Machine-learning estimates, not calculations

cubic C (Fd-3m), P_C-Cl_i by ML-estimated HSE => E_bind for p-type limit, E_F = E_v (positive means attraction) -1.18 eV
zircon-type HfSiO4, P_O-Sn_Si by surrogate HSE (remark: shallow levels aren't counted) => (5+/3+) charge transition level above the VBM 1.72 eV
h-BN (P63/mmc), C_B-Mn_i by estimated HSE => E_bind for (C_B–Mn_i)^- from C_B^0 + Mn_i^- (positive means attraction) 1.91 eV
3C-SiC (F-43m), Al_Si-Mn_i by ML-predicted HSE (remark: shallow levels aren't counted) => (2+/+) charge transition level above the VBM 0.49 eV
monoclinic HfO2, Br_O-Sn_Hf by surrogate HSE => E_bind for (Br_O–Sn_Hf)^+ from Br_O^+ + Sn_Hf^0 (positive means attraction) 0.46 eV
theta-Al2O3 (C2/m), N_O-Zn_Al by estimated HSE (remark: shallow levels aren't counted) => (2+/0) charge transition level above the VBM 1.39 eV
tetragonal GeO2, Ca_Ge-Li_i by ML-predicted HSE => E_bind for (Ca_Ge–Li_i)^- from Ca_Ge^2- + Li_i^+ (positive means attraction) 1.09 eV
w-AlN, Nb_Al-H_i by ML-predicted HSE (remark: shallow levels aren't counted) => (3+/+) charge transition level above the VBM 1.62 eV
2H-WS2 (P63/mmc), N_S-Na_i by ML-estimated HSE => E_bind for (N_S–Na_i)^0 from N_S^- + Na_i^+ (positive means attraction) 0.77 eV
cubic CaF2 (Fm-3m), P_F-Zr_Ca by surrogate HSE => E_bind for (P_F–Zr_Ca)^0 from P_F^2- + Zr_Ca^2+ (positive means attraction) 3.83 eV
ZnS (F-43m), Y migration by the vacancy mechanism, zinc-blende, on Zn's site, paired with a vacancy of Zn, charge -1 by surrogate HSE => migration barrier 1.65 eV
trigonal SiO2 (P3221), interstitial gallium diffusion, α-quartz, 1+ charge state by ML-r²SCAN => migration barrier 0.45 eV
tetragonal SnO (P4/nmm), interstitial vanadium diffusion, tetragonal, 2+ charge state by ML-r²SCAN => migration barrier 0.92 eV
bixbyite In2O3 (Ia-3), As on O's site next to N on O's site by estimated HSE (remark: shallow levels aren't counted) => (2+/0) charge transition level above the VBM 2.17 eV
monoclinic InGaZnO4 (P2/m), Sr_In-Y_Ga, ordered alloy phase by ML-HSE => E_bind for n-type limit, E_F = E_c (positive means attraction) -0.01 eV
cubic ZnTe (F-43m), interstitial beryllium diffusion, zinc-blende, 2+ charge state by ML-estimated r²SCAN => migration barrier 0.55 eV
cubic Y2O3 (Ia-3), Al_Y-Fe_i by ML-estimated HSE (remark: shallow levels aren't counted) => (2+/+) charge transition level above the VBM 2.39 eV
wurtzite GaN (P63mc), Ba_Ga-Re_Ga by estimated HSE => E_bind for (Ba_Ga–Re_Ga)^2+ from Ba_Ga^0 + Re_Ga^2+ (positive means attraction) 1.21 eV
ZrSiO4 (I41/amd), vacancy of O next to interstitial Ni by estimated HSE => E_bind for p-type limit, E_F = E_v (positive means attraction) -1.64 eV
GaSb (F-43m), Si migration by the vacancy mechanism, zinc-blende, on Ga's site, paired with a vacancy of Ga, charge 0 by surrogate HSE => migration barrier 1.76 eV
beta-Si3N4, I_N-Te_N by ML-predicted HSE => E_bind for (I_N–Te_N)^+ from I_N^0 + Te_N^+ (positive means attraction) 0.38 eV
cubic MgO (Fm-3m), Fe_Mg-K_i by estimated HSE (remark: shallow levels aren't counted) => (0/-) charge transition level above the VBM 6.26 eV
MoS2 (P63/mmc), Si migration by the interstitial mechanism, bulk 2H, charge +4 by estimated r²SCAN => migration barrier 1.52 eV
diamond cubic Si (Fd-3m), interstitial Fe next to interstitial O by estimated HSE => E_bind for p-type limit, E_F = E_v (positive means attraction) 0.44 eV
monoclinic ZrO2 (P21/c), interstitial H next to interstitial Li by ML-estimated HSE (remark: shallow levels aren't counted) => (2+/0) charge transition level above the VBM 3.71 eV
cubic InP (F-43m), La_In-Co_i by ML-predicted HSE (remark: shallow levels aren't counted) => (2+/+) charge transition level below the CBM 1.08 eV
rutile SnO2 (P42/mnm), Ca_Sn-Fe_Sn by ML-predicted HSE => E_bind for (Ca_Sn–Fe_Sn)^2+ from Ca_Sn^+ + Fe_Sn^+ (positive means attraction) 0.74 eV
rhombohedral LaAlO3 (R-3c), interstitial manganese diffusion, rhombohedral, 1+ charge state by estimated HSE => migration barrier 1.47 eV
orthorhombic Si2N2O (Cmc21), C_O-Re_Si by estimated HSE => E_bind for (C_O–Re_Si)^+ from C_O^0 + Re_Si^+ (positive means attraction) 2.06 eV
zinc-blende Si0.5Ge0.5 (F-43m), B_Si-Na_i, ordered alloy phase by surrogate HSE => E_bind for (B_Si–Na_i)^0 from B_Si^- + Na_i^+ (positive means attraction) 0.34 eV
bixbyite Sc2O3, Hf_Sc-I_O by ML-HSE (remark: shallow levels aren't counted) => (2+/0) charge transition level below the CBM 1.15 eV
Cu2O (Pn-3m), As migration by the interstitial mechanism, cuprite, charge +3 by estimated HSE => migration barrier 1.02 eV